Machine-learning estimates for known or invented materials (not simulated directly):

[ML-r2SCAN] Ti10Si2Ge2BiTe (C2/m) (remark: probably metallic, and in good metals electrons carry most of the heat): minimum lattice thermal conductivity = 1.1 W/(m K)
[ML-r2SCAN] TiZr4SbC2N2 (P-3m1, trigonal): interband ε2 (1 eV) = 44
[ML-r2SCAN] AlZn8Ca3 (R3m, rhombohedral): mean sound speed = 2.3 km/s
[ML-r2SCAN] NbGe4Pd7Au (P-62m, hexagonal): interband ε2 (1.25 eV) = 32